Neural-network predictions for possibly hypothetical materials (not simulated directly).

Task: estimate the ML-r²SCAN result for the DyPS₄(001) surface (P-1, No. 2) (remark: 4f levels left out).
Answer: E_vac − E_VBM 6.83 eV